These calculated values have been blurred a little, so none is exact

At the approximate HSE06 level, the Si_Hf–Ti_Hf complex in ferroelectric orthorhombic HfO2 shows a binding energy (positive means attraction) for Si_Hf[2−] + Ti_Hf[−] → (Si_Hf-Ti_Hf)[3−] of -0.03 eV.
According to approximate HSE06, Zr on Al's site next to Zr on Al's site in α-Al2O3 in R-3c has a transition level ε(+/0) measured from the VBM of 5.06 eV.